Rough figures, taken from calculations and perturbed at random

approximate HSE06 run on monoclinic HfO2, complex of a vacant O site and N at a site normally held by O at nearest-neighbour separation finished: ε(+4/+3) − E_V = 1.27 eV
approximate HSE06 run on diamond cubic Si (Fd-3m), empty Si lattice site and S at a site normally held by Si on neighbouring sites (remark: at or just beyond a band edge in HSE06) finished: energy of the +2/+1 transition above the valence band top = 0.24 eV
approximate HSE06 run on zinc-blende GaAs (F-43m), As in place of one Ga atom next to Te in place of one As atom finished: +1/0 level, VBM-referenced = 0.98 eV
approximate HSE06 run on wurtzite GaN, nearest-neighbour configuration of the Ga vacancy and the P_N substitutional defect (remark: P_N–v_Ga can rearrange into a lower defect) finished: -2/-3 level, VBM-referenced = 3.09 eV
approximate HSE06 run on zincite (ZnO), Mg_Zn-Na_Zn pair (remark: a level of Mg_Zn–Na_Zn(0) may be missing) finished: transition level above valence band (0/-1) = 0.15 eV
approximate HSE06 run on monoclinic ZrO2, substitutional La on the Zr site and Sc at a site normally held by Zr side by side (remark: the host may rearrange around La_Zr–Sc_Zr(+1); a lower state of La_Zr–Sc_Zr(+1) may be missing; the host may rearrange around La_Zr–Sc_Zr(0)) finished: transition level above valence band (+1/0) = 0.8 eV
approximate HSE06 run on beta-Ga2O3, single C atom replacing O and the Ti-on-Ga substitution on neighbouring sites finished: ε(+3/+1) − E_V = 1.82 eV
approximate HSE06 run on θ-Al2O3, N at an O site next to a missing Al atom (remark: N_O–v_Al(+2) can rearrange into a lower defect; N_O–v_Al can rearrange into a lower defect) finished: (+3/+2) level measured from the valence band maximum = 1.8 eV